Surrogate-model predictions

According to surrogate r2SCAN+rVV10, P-62m Pt2Ge(10-10) on Im-3m Ta(100) has a W_sep of 5.24 J/m2.

According to surrogate r2SCAN+rVV10, C2/m TaSb2(20-1) on R-3m Sb2Te3(0001) (remark: this method failed a lab check: work of separation) has a W_sep of 0.37 J/m2.

At the surrogate r2SCAN+rVV10 level, the cubic Al(110)/cubic Rb₂S(110) interface (remark: this method failed a lab check: work of separation) shows a W_sep of 0.73 J/m2.

At the surrogate r2SCAN+rVV10 level, the tetragonal ZrH₂(101)/tetragonal Cu₂CdGeTe₄(001) interface (remark: this method failed a lab check: work of separation) shows a W_sep of 1.15 J/m2.